Predictions of a model fitted to DFT.

When the ZrN(110)–Pd(111) interface is calculated with ML-r2SCAN+rVV10 (remark: this method failed a lab check), the W$_{sep}$ is 3.9 J/m2.